Estimated by a model fitted to DFT

[ML-predicted HSE06] m-HfO2, Br on the O sublattice paired with Nb occupying one Hf site at nearest-neighbour distance (remark: shallow levels aren't counted): +2/+1 thermodynamic level (from VBM) = 3.34 eV
[surrogate HSE06] diamond cubic Si (Fd-3m), Al_Si substitutional defect as a nearest neighbour of substitutional Au on the Si site (remark: shallow levels aren't counted): +1/0 level, VBM-referenced = 0.13 eV